amorphous H42Zr43N11B4 at 1.886 g/cm³ by ML-r²SCAN (remark: a learned potential made the glass) → ε(0) 16.0
amorphous Al60Si24Ge16 oxide by ML-r²SCAN (remark: a learned potential made the glass) → ε(0) 7.19
amorphous Sr0.66Hf0.25Ba0.09O1.25 by ML-r²SCAN (remark: a learned potential made the glass) → ε(0) 14.6
amorphous Ga0.49Sn0.34In0.17Ox by ML-r²SCAN (remark: a learned potential made the glass) → ε(0) 13.6
amorphous Y0.68Mg0.24Zr0.04Hf0.04O1.42 by ML-r²SCAN (remark: a learned potential made the glass) → ε(0) 17.7
amorphous La0.52K0.24Zr0.14Si0.1O1.38 by ML-r²SCAN (remark: a learned potential made the glass) → ε(0) 19.2
amorphous Si92H8 at 2.099 g/cm³ by ML-r²SCAN (remark: a learned potential made the glass) → ε(0) 14.5
a-Al₀.₈₂Sr₀.₁₁Si₀.₀₄P₀.₀₃O₁.₄₉₅ by ML-r²SCAN (remark: a learned potential made the glass) → ε(0) 8.5
amorphous Si83Al14B3 oxynitride with 8% N by ML-r²SCAN (remark: a learned potential made the glass) → ε(0) 4.39
amorphous Zr0.51P0.4Hf0.09O2.2 by ML-r²SCAN (remark: a learned potential made the glass) → ε(0) 12.4
amorphous silicon boron aluminum oxynitride (B/(Si+B+Al) = 0.21, Al/(Si+B+Al) = 0.2, N/(N+O) = 0.1) by ML-r²SCAN (remark: a learned potential made the glass) → ε(0) 4.58
amorphous In69Al18Ga13 oxide by ML-r²SCAN (remark: a learned potential made the glass) → ε(0) 14.3